Within ML-DFT-HSE06, Sn on Te's site in KLaTe2 (space group R-3m) (remark: further charges may be stable) is found to have a transition level above valence band (0/-1) of 1.33 eV.
Within ML-r2SCAN+rVV10 with HSE06 band edges, a Te-on-Br substitution in K2SeBr6 (space group P4/mnc) (remark: further charges may be stable) is found to have a transition level above valence band (0/-1) of 1.49 eV.
Within ML-DFT-HSE06, a Mg-on-Ga substitution in GaAgO2 (space group R-3m) (remark: further charges may be stable) is found to have a transition level above valence band (0/-1) of 0.00 eV.
Ta on the Mo site in ReMoTaS6 (space group P1) was studied in ML-r2SCAN+rVV10 with HSE06 band edges (remark: further charges may be stable), where its transition level above valence band (0/-1) equals 0.11 eV.
Pd on Se's site in AgGaP2Se6 (space group P-31c) was studied in ML-DFT-HSE06 (remark: further charges may be stable), where its transition level above valence band (0/-1) equals 0.97 eV.
Within ML-DFT-HSE06, Mg on In's site in InGa3P4 (space group P-43m) (remark: further charges may be stable) is found to have a transition level above valence band (0/-1) of 0.06 eV.
Within ML-r2SCAN+rVV10 with HSE06 band edges, a Si-on-P substitution in CdSbP (space group C2) (remark: further charges may be stable) is found to have a transition level above valence band (0/-1) of 0.00 eV.
The O self-interstitial in Nb2BSb3O14 (space group C2/c) was studied in ML-r2SCAN with HSE06 band edges (remark: further charges may be stable), where its transition level above valence band (0/-1) equals 2.53 eV.
Within ML-DFT-HSE06, O on the Br site in HfOBr2 (space group Pca2_1) (remark: further charges may be stable) is found to have a transition level above valence band (0/-1) of 1.14 eV.
A Be-on-B substitution in KBa4B3O9 (space group Ama2) was studied in ML-r2SCAN with HSE06 band edges (remark: further charges may be stable), where its transition level above valence band (0/-1) equals 1.24 eV.
An Ir-site vacancy in IrCaLiH6 (space group F-43m) was studied in ML-DFT-HSE06 (remark: further charges may be stable), where its transition level above valence band (0/-1) equals 3.82 eV.
Within ML-r2SCAN with HSE06 band edges, an In-site vacancy in ordered In0.125Ga0.875Sb (space group Cm) (remark: further charges may be stable) is found to have a transition level above valence band (0/-1) of 0.00 eV.
Within ML-r2SCAN with HSE06 band edges, a Li-on-Zn substitution in GaZn3AgS5 (space group P1) (remark: further charges may be stable) is found to have a transition level above valence band (0/-1) of 0.27 eV.
A Li-on-Cd substitution in Cd2Si2AsP3 (space group C2) was studied in ML-DD-RSH-CAM (remark: further charges may be stable), where its transition level above valence band (0/-1) equals 0.00 eV.
A Br-site vacancy in Bi2Rb3Br9 (space group P2_1/c) was studied in ML-DD-RSH-CAM (remark: further charges may be stable), where its transition level above valence band (0/-1) equals 3.49 eV.
A Sb-site vacancy in Na2CsSbSe4 (space group I-42m) was studied in ML-DFT-HSE06 (remark: further charges may be stable), where its transition level above valence band (0/-1) equals 1.76 eV.
Within ML-DFT-HSE06, a Bi-on-Y substitution in Y2S3 (space group P4_222) (remark: further charges may be stable) is found to have a transition level above valence band (0/-1) of 2.50 eV.
A Ta-site vacancy in Nb2TaN5 (space group Cmc2_1) was studied in ML-r2SCAN with HSE06 band edges (remark: further charges may be stable), where its transition level above valence band (0/-1) equals 1.48 eV.
A Nb-on-Hf substitution in HfNI (space group P4/nmm) was studied in ML-r2SCAN+rVV10 with HSE06 band edges (remark: further charges may be stable), where its transition level above valence band (0/-1) equals 2.34 eV.
C on N's site in Li6NBr3 (space group Ibca) was studied in ML-r2SCAN with HSE06 band edges (remark: further charges may be stable), where its transition level above valence band (0/-1) equals 2.65 eV.
In on Hf's site in CsHfF5 (space group Cmce) was studied in ML-r2SCAN with HSE06 band edges (remark: further charges may be stable), where its transition level above valence band (0/-1) equals 2.47 eV.
A C-on-P substitution in ordered Ga0.75Al0.25P (space group P-43m) was studied in ML-DFT-HSE06 (remark: further charges may be stable), where its transition level above valence band (0/-1) equals 0.05 eV.
N on Se's site in Cu2ZnGeSe4 (space group I-42m) was studied in ML-r2SCAN with HSE06 band edges (remark: further charges may be stable), where its transition level above valence band (0/-1) equals 0.06 eV.
A Cu-site vacancy in Ba3Cu6GePb2S12 (space group P31m) was studied in ML-DFT-HSE06 (remark: further charges may be stable), where its transition level above valence band (0/-1) equals 0.07 eV.
Within ML-DFT-HSE06, a Co-on-Si substitution in Sr4SiTeS (space group I2_12_12_1) (remark: further charges may be stable) is found to have a transition level above valence band (0/-1) of 0.94 eV.
A Gd-on-Ga substitution in Ga2O3 (space group C2/m) was studied in ML-PBE0 (remark: further charges may be stable; 4f levels left out), where its transition level above valence band (0/-1) equals 5.39 eV.
Within ML-r2SCAN with HSE06 band edges, N on O's site in Sr3InRhO6 (space group R-3c) (remark: further charges may be stable) is found to have a transition level above valence band (0/-1) of 1.78 eV.
A Ge-on-As substitution in Sr3Si2As4 (space group C2/c) was studied in ML-r2SCAN+rVV10 with HSE06 band edges (remark: further charges may be stable), where its transition level above valence band (0/-1) equals 0.79 eV.
Within ML-r2SCAN with HSE06 band edges, the N self-interstitial in In2ScYN4 (space group R3m) (remark: further charges may be stable) is found to have a transition level above valence band (0/-1) of 1.34 eV.
Within ML-DD-RSH-CAM, a N-site vacancy in TiHf3RaBa3N8 (space group Pba2) (remark: further charges may be stable) is found to have a transition level above valence band (0/-1) of 2.95 eV.
A Zr-on-Y substitution in YLaTe3 (space group Cmcm) was studied in ML-DFT-HSE06 (remark: further charges may be stable), where its transition level above valence band (0/-1) equals 0.84 eV.
Within ML-r2SCAN with HSE06 band edges, N on O's site in Au3ScO6 (space group P-1) (remark: further charges may be stable) is found to have a transition level above valence band (0/-1) of 2.10 eV.